Calculated results with some random noise added

Crystal, Symmetry, System, Theory, Remark, Result
zinc-blende GaSb, -, Sn substituting Ga and migrating via a Ga vacancy in the -2 charge state, approximate r2SCAN, -, diffusion barrier (in all three dimensions) 1.9 eV
ZnTe, -, "P substituting Te and migrating via a Te vacancy in the +1 charge state, zinc-blende", approximate HSE06, -, migration barrier (in all three dimensions) 2.78 eV
bixbyite Sc2O3, -, Sn(i) [+4], approximate r2SCAN, -, long-range migration barrier (in all three dimensions) 2.55 eV
zinc-blende CdTe, -, "N_int^+1, unpaired electrons: 2", approximate HSE06, -, hopping barrier for long-range diffusion (in all three dimensions) 0.91 eV
Al2O3, R-3c, "iron migration by the vacancy mechanism, corundum, on Al's site, paired with a vacancy of Al, charge -3, unpaired electrons: 5", approximate r2SCAN, "1 of the search's elastic bands or relaxations gave no result, which could hide a lower path", hopping barrier for long-range diffusion (in all three dimensions) 2.53 eV
Rh, Fm-3m, "Zr_Rh bound to a nearest-neighbour Rh vacancy, fcc", approximate r2SCAN, -, activation energy for migration (in all three dimensions) 2.1 eV
bulk hexagonal BN, -, "0 state of Cu(i), unpaired electrons: 1", approximate HSE06, -, migration energy (within the (0 0 1) plane) 0.56 eV
wurtzite AlN, -, "B(i)(-1), unpaired electrons: 2", approximate HSE06, "If the spin changes on the way, to 0 unpaired electrons, the barrier in r2SCAN could be as low as 0.70 eV; In HSE06 the form with 0 unpaired electrons is 0.08 eV lower, and its own barrier is 0.64 eV", rate-limiting migration barrier (within the (0 0 1) plane) 2.22 eV